Surrogate-model predictions

wurtzite gallium(III) nitride (space group P6$_3$mc), vanadium interstitial paired with the Ga self-interstitial / ML-predicted HSE06 (remark: shallow levels aren't counted) / (3+/2+) CTL below the CBM 1.64 eV
hafnon (hafnium orthosilicate), nearest-neighbor As$_{\mathrm{Si}}$–Ag$_{\mathrm{Hf}}$ pair / surrogate HSE06 (remark: shallow levels aren't counted) / (2−/4−) CTL below the CBM 1.74 eV
ferroelectric orthorhombic hafnia, nearest-neighbor Nb$_{\mathrm{Hf}}$–La$_{\mathrm{Hf}}$ pair / surrogate HSE06 (remark: shallow levels aren't counted) / (0/−) CTL below the CBM 2.08 eV
3C-silicon carbide (space group F$\bar{4}$3m), nearest-neighbor S$_{\mathrm{C}}$–N$_{\mathrm{Si}}$ pair / ML-predicted HSE06 (remark: shallow levels aren't counted) / (2+/+) CTL below the CBM 0.93 eV
germanium-I, nearest-neighbor N$_{\mathrm{Ge}}$–Au$_{\mathrm{Ge}}$ pair / ML-estimated HSE06 (remark: shallow levels aren't counted) / (−/2−) CTL below the CBM 0.08 eV
zinc-blende boron nitride, vanadium interstitial paired with substitutional C on the N site / estimated HSE06 (remark: shallow levels aren't counted) / (+/0) CTL below the CBM 1.8 eV
orthorhombic disilicon dinitride oxide (Si$_2$N$_2$O) (space group Cmc2$_1$), nearest-neighbor V$_{\mathrm{O}}$–Ca$_{\mathrm{Si}}$ pair / ML-predicted HSE06 (remark: shallow levels aren't counted) / (0/−) CTL below the CBM 3.53 eV
tetragonal zirconium orthosilicate (ZrSiO$_4$) (space group I4$_1$/amd), nearest-neighbor V$_{\mathrm{Si}}$–C$_{\mathrm{O}}$ pair / estimated HSE06 (remark: shallow levels aren't counted) / (6+/5+) CTL below the CBM 6.35 eV
monoclinic zirconium dioxide (space group P2$_1$/c), nearest-neighbor Ni$_{\mathrm{i}}$–Nb$_{\mathrm{Zr}}$ pair / ML-estimated HSE06 (remark: shallow levels aren't counted) / (2+/+) CTL below the CBM 2.33 eV
zinc-blende aluminum arsenide (space group F$\bar{4}$3m), nearest-neighbor Na$_{\mathrm{i}}$–Te$_{\mathrm{As}}$ pair / ML-predicted HSE06 (remark: shallow levels aren't counted) / (2+/0) CTL below the CBM 0.16 eV
2H-WS2 (space group P63/mmc), C on S's site next to Fe on W's site / ML-estimated HSE06 (remark: shallow levels aren't counted) / (0/−) CTL below the CBM 0.83 eV
bixbyite indium(III) oxide, nearest-neighbor Na$_{\mathrm{i}}$–As$_{\mathrm{In}}$ pair / ML-HSE06 (remark: shallow levels aren't counted) / (3+/+) CTL below the CBM 0.69 eV
C (space group Fd-3m), S on C's site next to interstitial Cr / ML-HSE06 (remark: shallow levels aren't counted) / (+/0) CTL below the CBM 2.12 eV
2H-molybdenum disulphide, nearest-neighbor O$_{\mathrm{S}}$–Na$_{\mathrm{Mo}}$ pair / ML-estimated HSE06 (remark: shallow levels aren't counted) / (−/2−) CTL below the CBM 0.68 eV
fluorite calcium fluoride, nearest-neighbor Te$_{\mathrm{F}}$–Li$_{\mathrm{Ca}}$ pair / surrogate HSE06 (remark: shallow levels aren't counted) / (3+/2+) CTL below the CBM 7.94 eV
monoclinic IGZO (InGaZnO$_4$) (space group P2/m), nearest-neighbor Ta$_{\mathrm{Zn}}$–Re$_{\mathrm{Ga}}$ pair, modeled as an ordered alloy / estimated HSE06 (remark: shallow levels aren't counted) / (4+/3+) CTL below the CBM 1.24 eV
monoclinic HZO (HfZrO$_4$) (space group Pc), nearest-neighbor Mg$_{\mathrm{Zr}}$–Li$_{\mathrm{Hf}}$ pair, modeled as an ordered alloy / ML-HSE06 (remark: shallow levels aren't counted) / (−/2−) CTL below the CBM 3.97 eV
corundum (aluminum oxide), nearest-neighbor Se$_{\mathrm{O}}$–Sc$_{\mathrm{Al}}$ pair / ML-predicted HSE06 (remark: shallow levels aren't counted) / (+/0) CTL below the CBM 6.04 eV
wurtzite beryllia, nearest-neighbor Sr$_{\mathrm{Be}}$–N$_{\mathrm{O}}$ pair / ML-predicted HSE06 (remark: shallow levels aren't counted) / (2+/+) CTL below the CBM 8.8 eV